ML-HSE06 with spin–orbit coupling gives an In0.3125Ga0.6875As0.75Sb0.25/InxGa1−xAs (x = 0.125) heterostructure, (001) orientation, at the in-plane lattice constant of GaAs (remark: this method failed a lab check) a band offset VBM(In0.3125Ga0.6875As0.75Sb0.25) − VBM(In0.125Ga0.875As) of 0.5 eV.

ML-DFT (r2SCAN) predicts that amorphous iron-germanium-boron (58 at.% Fe, 22 at.% Ge and 20 at.% B) (remark: a learned potential made the glass) has a ΔE_form of 0.1 eV/atom.

ML-DFT (r2SCAN) predicts that CrSc8N10 in P1 has an estimated E_g of 0.4 eV.

ML-r2SCAN+rVV10 predicts that AgY3GeSe7 in R3 has a compression modulus of 58 GPa.